| Formula | Space group | System | Theory | Remark | Result |
|---|---|---|---|---|---|
| barium diselenide (BaSe2) | C2/c | P-for-Se substitution, in the growth environment that most promotes this defect | ML-r2SCAN+rVV10 with HSE06 band edges | further charges may be stable | formation energy with the Fermi level at midgap 2.3 eV |
| amorphous Si54Ge18Se28 | - | - | ML-r2SCAN+rVV10 | a learned potential made the glass | density 3.6 g/cc |
| AlAs0.5P0.5/Al0.75Ga0.25As on AlAs0.5P0.5(001) | - | - | ML-HSE06 with spin–orbit coupling | this method failed a lab check | valence band offset of AlAs0.5P0.5 with respect to Al0.75Ga0.25As -0.5 eV |
| Nb2In2SiNi7Rh2 | Pmm2 | - | ML-r2SCAN | - | predicted band gap E_g 0.0 eV |
| R-3m KYS2(0001) on P-3m1 Ge2Sb2Te5(0001) | - | - | ML-r2SCAN+rVV10 with HSE06 band edges | - | valence band offset of KYS2 with respect to Ge2Sb2Te5 0.1 eV |
| Ca1 Nb1 O3 | Cmcm | neutral Nb monovacancy, niobium-rich environment | ML-r2SCAN | - | formation energy 1.5 eV |
| Fe4 La2 O9 | P-3c1 | Fe self-interstitial, in the growth environment that most promotes this defect | ML-r2SCAN with HSE06 band edges | further charges may be stable | formation energy with the Fermi level at midgap 1.1 eV |
| SrTl2S4 | Fddd | P on S's site, in the growth that favours it most | ML-r2SCAN+rVV10 with HSE06 band edges | further charges may be stable | formation energy with the Fermi level at midgap 2.3 eV |
| β-Sc2O3/β-Ga1.75In0.25O3 interface, pseudomorphic on β-Al1.5In0.5O3(010) | - | - | an ML model of a dielectric-dependent hybrid with spin–orbit coupling | this method failed a lab check | valence band offset of β-Sc2O3 with respect to β-In0.25Ga1.75O3 0.1 eV |
| Fe2 Mg1 Se4 Sn1 | I-4 | Mg-on-Fe antisite, in the growth environment that most promotes this defect | ML-r2SCAN with HSE06 band edges | further charges may be stable | formation energy with the Fermi level at midgap 0.4 eV |
| O9 Pa1 Rb3 U2 | P4122 | - | ML-r2SCAN, with HSE06's ε∞ | - | total (electronic + ionic) dielectric constant 18 |
| GaSb0.6875As0.3125/In0.4375Al0.5625As0.4375P0.5625 interface, pseudomorphic on GaAs(001) | - | - | ML-HSE06 with spin–orbit coupling | this method failed a lab check | conduction band offset of In0.4375Al0.5625As0.4375P0.5625 with respect to GaAs0.3125Sb0.6875 0.0 eV |
| amorphous W24Fe29B25Ba22 | - | - | ML-r2SCAN | a learned potential made the glass; the modulus is about 15% above a fully relaxed glass's | E-modulus 52 GPa |
| GaSeI | Pca21 | Sb on Se's site | an ML model of the study of a defect (r2SCAN+rVV10, against HSE06's band edges, with one trapped carrier's self-interaction removed) | further charges may be stable | defect formation energy E_f (E_F at midgap, most favorable chemical potentials) 0.8 eV |
| calcium manganate (CaMnO3) | R-3 | (01-12) surface, from the bulk band edges | ML-r2SCAN+U | - | valence band maximum below the vacuum level 5.5 eV |
| DyFe3(ScO3)4 | R32 | - | ML-HSE06 | - | ion-clamped dielectric constant 4.7 |